Estimates, from a fitted model

compound | ML-estimated band gap [eV]
Sn0.1Pb0.91Se0.9S0.09 0.17
Rb4SiP4Se12 2.2
CuSbPbS2.1Se0.9 1.1
MoCdSr2O6 2.7
Zn0.8Mg0.2SnSb2 0.44
Se0.88Te0.12 1.6
YLiRb2Cl6 [Fm-3m, no. 225] 7.2
FeSb1.97As0.03Te 0.30
Tb8FeTe13Cl 0.59
ZnYRbSe3 [Cmcm, no. 63] 2.5
La1.99Sr0.01O2S 4.6
ZrCuVS3 0.60
Ag0.95Cu0.05BF5 2.4
LiZnPSe4 2.4
Mg0.3Zn0.7PSe3 2.4
TcK4YbS3O16 2.4
NbPO4 3.1
GeS1.96O0.04 3.5
BiKTe2 0.58
Zn1.7Mg0.3PN3 [Cmc21] 3.9
YNi4B3O10 3.8
Ba0.25Ca0.75O 5.5
Zn0.6Cd0.4GeAs2 0.9
Nd3GdS6 2.1